ML-r2SCAN+rVV10 predicts that BaCa₂Sb₂ (P3̄m1) (at a temperature of 300 K) has a median phonon mean free path for heat conduction of 35 nm. ML-r2SCAN gives KNbSiO₅ (R3) (at a temperature of 300 K) a median phonon mean free path for heat conduction of 9 nm. ML-r2SCAN predicts that alpha-HfF₄ (at a temperature of 300 K) has a median phonon mean free path for heat conduction of 29 nm. ML-r2SCAN+rVV10 predicts that RbK₃Au₂Te₂ (Pm) (at a temperature of 300 K) has a median phonon mean free path for heat conduction of 10 nm. ML-r2SCAN gives YCuSeO (P3m1) (at a temperature of 300 K) a median phonon mean free path for heat conduction of 17 nm. ML-r2SCAN+U gives TaNiO(AsO₄) (P2₁/c) (at a temperature of 300 K) a median phonon mean free path for heat conduction of 45 nm. ML-r2SCAN predicts that SrBeO₂ (Pnma) (at a temperature of 300 K) has a median phonon mean free path for heat conduction of 22 nm. ML-r2SCAN+U gives MnTeO₄ (P2₁/c) (at a temperature of 300 K) a median phonon mean free path for heat conduction of 44 nm. ML-r2SCAN gives GaO (Imm2) (at a temperature of 300 K) a median phonon mean free path for heat conduction of 96 nm. ML-r2SCAN predicts that BaHF (P4/nmm) (at a temperature of 300 K) has a median phonon mean free path for heat conduction of 29 nm. ML-r2SCAN+U gives Ba₂La₂SrSe₂O₁₂ (R3̄) (at a temperature of 300 K) a median phonon mean free path for heat conduction of 12 nm. ML-r2SCAN predicts that CaGaSiN₃ (P1̄) (at a temperature of 300 K) has a median phonon mean free path for heat conduction of 123 nm. ML-r2SCAN+rVV10 predicts that AgScS₂ (I4̄2d) (at a temperature of 300 K) has a median phonon mean free path for heat conduction of 10 nm. ML-r2SCAN predicts that KYHP₃O₁₀ (P1̄) (at a temperature of 300 K) has a median phonon mean free path for heat conduction of 10 nm. ML-r2SCAN gives ZnSnAs₂O₇ (P1̄) (at a temperature of 300 K) a median phonon mean free path for heat conduction of 12 nm. ML-r2SCAN predicts that Mn₄MgGeO₆ (P1̄) (at a temperature of 300 K) has a median phonon mean free path for heat conduction of 28 nm. ML-r2SCAN+rVV10 gives TcBr₃ (C2/m) (at a temperature of 300 K) a median phonon mean free path for heat conduction of 32 nm. ML-r2SCAN gives BaLu2OsO6 (R-3) (at 300 K) a median phonon mean free path for heat conduction of 25 nm. ML-r2SCAN predicts that GeV₄O₁₂ (C2) (at a temperature of 300 K) has a median phonon mean free path for heat conduction of 1.9 nm. ML-r2SCAN+U predicts that NiAlPaO₆ (P3̄1c) (at a temperature of 300 K) has a median phonon mean free path for heat conduction of 40 nm. ML-r2SCAN+rVV10 predicts that Ca₅UN₅ (C2/m) (at a temperature of 300 K) has a median phonon mean free path for heat conduction of 48 nm. ML-r2SCAN predicts that Gd₂Te₃ (Pnma) (at a temperature of 300 K) has a median phonon mean free path for heat conduction of 15 nm. ML-r2SCAN+rVV10 gives K₂NaGaAs₂ (Ibam) (at a temperature of 300 K) a median phonon mean free path for heat conduction of 19 nm. ML-r2SCAN predicts that Y2InAlO6 (P21/c) (at 300 K) has a median phonon mean free path for heat conduction of 46 nm.